Neural-network predictions for real and hypothetical materials.

We ran ML-HSE on Pd3P4S2 (P21/c, no. 14) and found that its predicted band gap is 1.56 eV. When neutral Vac_Cu in Ta3Mn2Cu5Se2S12 (Cc, no. 9) (Cu-rich) is calculated with ML-r²SCAN, the formation enthalpy is 1.17 eV. We ran ML-r2SCAN+U on Ga2AlMoF6 (R3, no. 146) (at 300 K) and found that its isotopically pure lattice thermal conductivity is 1.21 W/(m K). We ran ML-r²SCAN on crystalline Ti3ZrN4 on amorphous SiO2 (remark: a learned potential made the glass; this method failed a lab check) and found that its metal gate effective work function is 3.35 eV. When Ag2InWF6 (P1) is calculated with ML-r2SCAN+U, the average electron effective mass is 0.74 m0. We ran ML-r2SCAN and r2SCAN+rVV10 on K2CaSm2ThTe7 (P21/c) and found that its static dielectric constant κ is 12.7. We ran ML-r²SCAN on Li2MgHfO4 (I-4m2, no. 119) and found that its ΔH_f is -2.99 eV/atom. When boron hopping between interstitial positions in YHo7B24O48 (P-1, no. 2) (ion charge: 3, path: the easiest) is calculated with ML-HSE06 on a learned potential's paths, the E_mig is 1.22 eV. When Nb3Pt/ZnS (001) is calculated with ML-r²SCAN, the interfacial energy is 0.68 J/m2. When W (110) on top of MgO (110) (rock salt structure) is calculated with ML-r2SCAN+rVV10 with HSE06 band edges, the electron injection barrier is 2.55 eV. We ran ML-r²SCAN on the interface between Ti3Ir and a-HfO2, with 4.5 O/nm² at the interface (remark: a learned potential made the glass; this method failed a lab check) and found that its metal gate effective work function is 3.66 eV. When BaB2Te2Se2 (I41/a, no. 88) is calculated with ML-r2SCAN+rVV10 (remark: without LO-TO splitting), the highest Γ-point phonon frequency is 689 cm^-1. When N on Se's site in SrIn2Se4 (Fddd) is calculated with ML-HSE (remark: further charges may be stable), the acceptor ionization energy (-1/0) is 0.85 eV. We ran ML-r2SCAN+rVV10 on Pr2Pt2O7 (Fd-3m, no. 227) and found that its modulus of rigidity is 87 GPa. When C12H13PtFO3 (P21/m, no. 11) is calculated with ML-r2SCAN+rVV10, the predicted band gap is 2.61 eV. We ran ML-r²SCAN on a neutral O vacancy in La2AuO4 (I4/mmm) (O-rich) and found that its formation enthalpy is 1.57 eV. We ran ML-r²SCAN on InFe3N4 (Cm) and found that its electronic dielectric constant is 10.5. When Au3(AsF6)2F6 (P-3c1, no. 165) is calculated with ML-HSE, the predicted band gap is 1.65 eV. We ran ML-r²SCAN on KInGeTe4 (I222, no. 23) and found that its predicted band gap is 0.78 eV. When the (10-14) surface of Ca3Hf5N8 (R-3m) is calculated with ML-r²SCAN, the E_surf is 1.28 J/m2. When AlP0.0625Sb0.9375/In0.75Al0.0625Ga0.1875As on In0.375Al0.625As(001) is calculated with ML-HSE06 with spin–orbit coupling (remark: this method failed a lab check), the valence band lineup (AlP0.0625Sb0.9375 measured from In0.75Al0.0625Ga0.1875As) is 0.39 eV. We ran ML-r2SCAN+rVV10 on glassy Si0.93Al0.07O1.241N0.483 (remark: a learned potential made the glass) and found that its Young's modulus E is 117 GPa. When a dilute Ti dopant in bcc Mo is calculated with ML-r²SCAN, the enthalpy of dissolution of the solute from its elemental form is -0.98 eV. When the cubic MgAl2O4 (111)/cubic BaF2 (111) interface is calculated with ML-r2SCAN+rVV10 (remark: this method failed a lab check), the separation work is 1.56 J/m2.